Machine-learning estimates, not calculations

Formula & Case & Method & Remark & Result \\
\hline
monoclinic HfO$_2$ & fluorine–nitrogen complex (F$_{i}$–N$_{i}$) & ML-estimated HSE & shallow levels aren't counted & (4−/2−) level's depth below the conduction band minimum 1.79 eV \\
theta-Al$_2$O$_3$ & magnesium–fluorine complex (Mg$_{Al}$–F$_{i}$) & ML-HSE & shallow levels aren't counted & donor ionization energy (0/1+) 6.39 eV \\